# Properties predicted by machine learning for real and hypothetical materials (not calculations)

- monoclinic AgFeGeSe3 in Cc, Ag vacancy, under the most favorable growth conditions for the defect: ML-r2SCAN with HSE06 band edges (remark: further charges may be stable) formation energy ΔE_f with the Fermi level at the center of the bandgap 0.19 eV
- triclinic Mn4In11(010) slab in P-1: ML-r2SCAN electron work function 4.12 eV